Within ML-DFT-r2SCAN, AlGaAs2(110) with a Sc3In overlayer is found to have an interfacial energy of -1.10 J/m^2.
Within ML-DFT-r2SCAN, the (0001) surface of Sc3Ga2Si3 [P-3m1] is found to have an E_surf of 0.89 J/m^2.